Output of a DFT surrogate for possibly hypothetical materials:

ML-r²SCAN and r²SCAN+rVV10 run on orthorhombic Rb2NaPaS4 [Amm2] finished: static dielectric constant = 10.5
ML-r²SCAN run on monoclinic Bi4ZnO9 [P2/c] finished: static dielectric constant = 23.7
ML-r²SCAN run on tetragonal DyBi2O4Cl [P4/mmm] finished: static dielectric constant = 24.1
ML-r²SCAN+U, with HSE06's ε∞ run on hexagonal BaAl4V6CuO20 [P-6m2] finished: static dielectric constant = 16.8
ML-r²SCAN and r²SCAN+rVV10 run on monoclinic Al2S2ICl [Cm] finished: static dielectric constant = 5.81
ML-r²SCAN and r²SCAN+rVV10 run on tetragonal BaSrMgBiP [P4/m] finished: static dielectric constant = 18.1
ML-r²SCAN run on Mg2SrZnO4 [I-42m] finished: static dielectric constant = 9.9
ML-r²SCAN and r²SCAN+rVV10 run on monoclinic Ba3Sb2C [C2/m] finished: static dielectric constant = 16.5